Estimated by a model fitted to DFT

formula & method & remark & result \\
\hline
SiC2N4(100) with a Ru(0001) overlayer & estimated r2SCAN+rVV10 & this method failed a lab check: work of separation & work per unit area to separate the interface into two free surfaces 1.15 J m-2 \\
Al3Sc(111) on TaN(10−10) (tungsten carbide structure) & estimated r2SCAN+rVV10 & this method has passed no lab check, and failed one on pairs that react & reversible work per unit area to separate the interface into two free surfaces 2.08 J m-2 \\